Within ML-r2SCAN+U, the manganese indium oxide Mn5In3O12 (P1, triclinic) is found to have a fractional change in magnetic moment per fractional change in volume of 0.25.
Within ML-r2SCAN, the gadolinium hafnium indium oxide Gd2Hf3In2O12 (P1, triclinic) is found to have a fractional change in magnetic moment per fractional change in volume of 0.00.